Machine-learning estimates, not calculations

Calculations on substitutional P on the O site in the first coordination shell of a single F interstitial in monoclinic HfO2 (P21/c) with ML-predicted HSE06 (remark: shallow levels aren't counted) yield a 0/-2 level below the conduction band minimum of 2.47 eV.
Calculations on the 1NN complex of Re substituting for Al with one Hf atom in place of a host Al atom in α-Al2O3 with ML-predicted HSE06 yield a fixed-charge binding energy (q = +4) of -1.27 eV.
With ML-HSE06, we obtain for silicon replacing an oxygen atom next to a potassium interstitial in wurtzite ZnO a complex binding energy, Si_O(+2) + K_i(+1) → Si_O–K_i(+3) of -0.35 eV.
Calculations on the As_O-Si_O complex in beta-Ga2O3 (C2/m) with ML-HSE06 (remark: shallow levels aren't counted) yield a E(+1/-1) − E_VBM of 2.98 eV.
With ML-estimated HSE06, we obtain for a nearest-neighbor pair of interstitial lithium and a W_Zr substitution in monoclinic ZrO2 (P21/c) a complex binding energy for total charge +3 of -0.1 eV.
With ML-HSE06, we obtain for Sn on Ti's site next to Zr on Ti's site in tetragonal SrTiO3 a binding energy (positive if they attract) (Sn_Ti(0) + Zr_Ti(0) → Sn_Ti–Zr_Ti(0)) of -0.17 eV.
Calculations on the P_C-V_Si complex in 4H-SiC (P63mc) with ML-HSE06 (remark: shallow levels aren't counted) yield an energy of the 0/-1 transition below the conduction band bottom of 1.4 eV.
Calculations on tellurium migration by the vacancy mechanism in ZnS (F-43m) (zinc-blende, on S's site, paired with a vacancy of S, charge 0) with estimated r2SCAN yield a migration barrier of 2.8 eV.
Calculations on a complex of carbon replacing a nitrogen atom and a Na_i interstitial in β-Si3N4 with surrogate HSE06 yield a binding energy of the complex formed via C_N(+1) + Na_i(+1) → C_N–Na_i(+2) of -0.63 eV.
With surrogate HSE06, we obtain for Cl on the Ge site paired with Zn substituting for Ge in germanium a binding energy, neutral complex from neutral partners of 2.79 eV.
Calculations on Ni on B's site next to interstitial Na in hexagonal BN with estimated HSE06 yield a binding energy (positive if they attract) (Ni_B(-2) + Na_i(+1) → Ni_B–Na_i(-1)) of 3.2 eV.
With ML-predicted HSE06, we obtain for an interstitial Cu atom next to a single Te atom replacing Si in silicon a binding energy (positive if they attract) (Te_Si(0) + Cu_i(0) → Te_Si–Cu_i(0)) of 0.61 eV.
With ML-predicted HSE06, we obtain for Li on Si's site next to N on O's site in α-quartz SiO2 a binding energy (positive if they attract) (Li_Si(-1) + N_O(0) → Li_Si–N_O(-1)) of 2.65 eV.
With estimated HSE06, we obtain for a single B atom replacing Si with Ga occupying one Si site as its nearest neighbour in orthorhombic Si2N2O a binding energy (positive if they attract) (Fermi level at the conduction band's bottom) of -0.62 eV.
With estimated HSE06, we obtain for the Al interstitial in charge state +1 in zinc-blende ZnTe a long-range migration barrier of 0.96 eV.
Calculations on Fe_i in the +3 charge state in TiO2 (rutile) with surrogate r2SCAN yield a diffusion barrier of 1.07 eV.
Calculations on a hydrogen interstitial beside gallium replacing a cerium atom in fluorite CeO2 with ML-HSE06 yield a binding energy (positive if they attract) (Ga_Ce(0) + H_i(+1) → Ga_Ce–H_i(+1)) of 0.7 eV.
With ML-predicted r2SCAN, we obtain for interstitial As with charge +1 in CaF2 (fluorite-type) an energy barrier for diffusion (excluding formation) of 1.13 eV.
Calculations on an extra Zr atom between lattice sites as a nearest neighbour of F at an interstitial site in Hf0.5Zr0.5O2 in hafnia's polar orthorhombic form, with Hf and Zr in alternate (001) planes with ML-predicted HSE06 (remark: shallow levels aren't counted) yield a 0/-1 level, VBM-referenced of 4.58 eV.
With surrogate r2SCAN, we obtain for diffusing Fe interstitials [+1] in LiTaO3 (rhombohedral) a migration energy of 1.16 eV.
Calculations on P in interstitial configuration in charge state 0 in zinc-blende CdTe with surrogate HSE06 yield a migration barrier of 0.63 eV.
Calculations on the nearest-neighbour configuration of substitutional Sc on the Ge site and B at a site normally held by Ge in rutile GeO2 (P42/mnm) with ML-estimated HSE06 yield an association energy for B_Ge(0) + Sc_Ge(+1) → B_Ge–Sc_Ge(+1) of 1.35 eV.
With ML-estimated HSE06, we obtain for lithium replacing a tin atom next to interstitial lithium in litharge-type SnO a Fermi-level-dependent binding energy at mid-gap of 0.59 eV.
Calculations on a defect pair of a vanadium-for-silicon substitution and an interstitial potassium atom in zincblende SiGe (an ordered alloy) with ML-hybrid DFT (HSE06) yield a binding energy of the complex for neutral pair from neutral constituents (energy cost of separating the pair) of 1.09 eV.